Output of a DFT surrogate for real and hypothetical materials

1. AlNb6Ga (Pmma): ML-DFT (r2SCAN) N(EF) 1.04 per eV per atom
2. AlC (No. 156): ML-DFT (r2SCAN) atomic volume 11.5 Å³ per atom